Task: estimate the ML-r²SCAN+rVV10 with HSE06 band edges result for ML MoSi2N4 contacted by CoSi2 (110) (remark: this method failed a lab check).
Answer: Schottky barrier Φ_n 1.14 eV

Task: estimate the ML-r²SCAN+U+rVV10 result for the strontium lead iodide Sr2PbI6 (R-3).
Answer: predicted electronic band gap 3.58 eV

Task: estimate the ML-r²SCAN+rVV10 result for t-ZrO2 (001)/tetragonal Cu2CdGeSe4 (001) (remark: this method failed a lab check).
Answer: work per unit area to separate the interface into two free surfaces 0.43 J m⁻²

Q: What does ML-HSE06+SOC give for In0.5Ga0.5P/Si0.125Ge0.875 on InP(001) (remark: this method failed a lab check)?
A: The valence band offset E_v(In0.5Ga0.5P) − E_v(Si0.125Ge0.875) is -0.82 eV.

Task: estimate the ML-r²SCAN+U+rVV10 result for the (20-1) face of NiO6Sr2Te (C2/m).
Answer: ionization energy 5.21 eV

Q: What does ML-DFT-r2SCAN give for the potassium rubidium manganese oxide K3Rb3Mn2O10 (C2)?
A: The heat of formation is -1.60 eV atom⁻¹.

Q: What does ML-r²SCAN+rVV10 with HSE06 band edges give for the NaF (110)/Al (111) interface?
A: The Schottky barrier Φ_n is 1.86 eV.

Task: estimate the ML model of a dielectric-dependent hybrid+SOC result for a β-Al0.25Ga1.75O3/β-Al0.5In0.5GaO3 heterostructure on a (−201) β-Al0.75In0.5Ga0.75O3 substrate (remark: this method failed a lab check).
Answer: conduction band offset E_c(β-Al0.5In0.5GaO3) − E_c(β-Al0.25Ga1.75O3) 0.08 eV

Task: estimate the ML-DFT-HSE06 result for O vacancy in BaNd2O4 (Pnma) (remark: further charges may be stable; 4f levels left out).
Answer: donor level (1+/0) above E_v 4.20 eV

Q: What does ML-DFT-HSE06 give for amorphous Si–Sr–Ta–O–N (27.1 at.% Si, 6.5 at.% Sr, 4.6 at.% Ta, 41.5 at.% O and 20.4 at.% N) (remark: a learned potential made the glass)?
A: The predicted energy gap including band tails is 3.73 eV.

Task: estimate the ML-r²SCAN+rVV10 result for monolayer ZrSe3 on Bi(01-12).
Answer: work per unit area to rigidly separate the interface 0.52 J m⁻²

Q: What does ML-r²SCAN+rVV10 give for ClS2SbSr (Pnma)?
A: The heat of formation is -1.55 eV atom⁻¹.

Task: estimate the ML-DFT-r2SCAN result for a single copper impurity atom in nickel.
Answer: solution enthalpy referenced to the pure solute element 0.18 eV

Task: estimate the ML-r²SCAN with HSE06 band edges result for Cl on O's site in Y4GeO8 (Pnma) (remark: further charges may be stable).
Answer: donor level (1+/0) above E_v 4.03 eV

Task: estimate the ML-r²SCANh result for AlBiO6Te (I4mm).
Answer: optical permittivity ε_opt 4.30

Task: estimate the ML-HSE06+SOC result for a Si0.09375Ge0.90625/Si0.59375Ge0.40625 heterostructure on a (001) Al0.9375Ga0.0625As substrate (remark: this method failed a lab check).
Answer: valence band offset E_v(Si0.09375Ge0.90625) − E_v(Si0.59375Ge0.40625) 0.32 eV

Task: estimate the ML-r²SCAN+rVV10 result for the lanthanum scandium telluride La2Sc4Te9 (P-3c1).
Answer: hole effective mass m_h* 0.46 m₀

Task: estimate the ML-HSE06+SOC result for Mg0.375Cd0.125Zn0.5O/Al0.875Ga0.125N on Mg0.0625Zn0.9375O(0001) (remark: this method failed a lab check).
Answer: conduction band offset E_c(Al0.875Ga0.125N) − E_c(Mg0.375Cd0.125Zn0.5O) 1.25 eV

Q: What does an ML model of a dielectric-dependent hybrid+SOC give for a BiYO3/Sr0.5Pb0.5HfO3 heterostructure on a (001) Sr0.5Pb0.5Hf0.5Sn0.5O3 substrate (remark: this method failed a lab check)?
A: The conduction band offset E_c(Sr0.5Pb0.5HfO3) − E_c(BiYO3) is 0.44 eV.

Task: estimate the ML-r²SCAN+rVV10 with HSE06 band edges result for orthorhombic perovskite NdScO3 (100) grown on tetragonal SnO2 (100) (remark: 4f levels left out).
Answer: valence band offset E_v(NdScO3) − E_v(SnO2) 0.18 eV

Task: estimate the ML-DFT-r2SCAN result for MgO16Se4Zn3 (P41212).
Answer: heat of formation -1.16 eV atom⁻¹

Q: What does ML-DFT-r2SCAN give for AsCsO7Sb2 (C2)?
A: The rigidity modulus is 25.6 GPa.

Task: estimate the ML model of a dielectric-dependent hybrid+SOC result for β-Al0.75Ga1.25O3/β-AlGaO3 on β-Al1.25In0.25Ga0.5O3(001) (remark: this method failed a lab check).
Answer: valence band offset E_v(β-Al0.75Ga1.25O3) − E_v(β-AlGaO3) 0.06 eV

Q: What does ML-r²SCAN+rVV10 give for C12H10Cl2N2Zn (P-1)?
A: The heat of formation is -0.16 eV atom⁻¹.